{"formula": "Mg3Hf4Co4Cu3Sb7", "sg": "R3", "xc": "ML-r²SCAN+rVV10", "remark": "without LO-TO splitting", "maximum zone-center phonon frequency (no LO-TO splitting) [cm^-1]": 283}
{"formula": "ZnCaGeO4", "sg": "Pnma", "xc": "ML-r²SCAN", "remark": "without LO-TO splitting", "maximum zone-center phonon frequency (no LO-TO splitting) [cm^-1]": 805}